According to ML-r2SCAN+U, a neutral oxygen vacancy in orthorhombic KO7RbSi2Zn2 [Ama2] (O-rich limit) has a ΔEf of 5.18 eV. At the ML-r2SCAN level, a neutral oxygen vacancy in monoclinic CuMoO2 [C2/m] (O-rich limit) shows a ΔEf of 4.45 eV. According to ML-r2SCAN, a neutral Sr vacancy in Sr3Al3TaGe2O14 [P321] (Sr-rich) has a ΔEf of 11.27 eV. At the ML-r2SCAN+rVV10 level, a neutral selenium vacancy in triclinic NiSe9Sn2ThY2 [P-1] (Se-rich limit) shows a ΔEf of 1.55 eV. According to ML-r2SCAN, a neutral tellurium vacancy in tetragonal Cu4HfTe4 [I-42m] (Te-rich limit) has a ΔEf of 3.52 eV. At the ML-HSE06 level, a neutral Te vacancy in CuZn2GaTe4 [I-42m] (Te-rich) shows a ΔEf of 3.08 eV. According to ML-r2SCAN, a neutral oxygen vacancy in orthorhombic O4SrY2 [Pnma] (O-rich limit) has a ΔEf of 7.13 eV. According to ML-r2SCAN, a neutral Nb vacancy in Ba2Nb5O9 [P4/mmm] (Nb-rich) has a ΔEf of 2.20 eV. According to ML-r2SCAN+rVV10, a neutral sulfur vacancy in trigonal Ge3SSe2 [P3m1] (S-rich limit) has a ΔEf of 2.15 eV. At the ML-r2SCAN level, a neutral nitrogen vacancy in orthorhombic CaMnN3 [Cmcm] (N-rich limit) shows a ΔEf of 0.49 eV. According to ML-r2SCAN, a neutral oxygen vacancy in cubic Cu2IrO4 [Fd-3m] (O-rich limit) has a ΔEf of 2.43 eV. According to ML-r2SCAN, a neutral N vacancy in Mo6Mg3GaN2 [R32] (N-rich) has a ΔEf of 2.33 eV. According to ML-r2SCAN, a neutral indium vacancy in monoclinic InRh2Y [P21/m] (In-rich limit) has a ΔEf of 2.63 eV. At the ML-r2SCAN level, a neutral oxygen vacancy in orthorhombic BLa5O9 [Cmc21] (O-rich limit) shows a ΔEf of 6.16 eV. According to ML-r2SCAN, a neutral magnesium vacancy in rhombohedral AlMgPS [R3m] (Mg-rich limit) has a ΔEf of 5.32 eV. At the ML-r2SCAN level, a neutral strontium vacancy in hexagonal RhSr [P63/mmc] (Sr-rich limit) shows a ΔEf of 2.51 eV.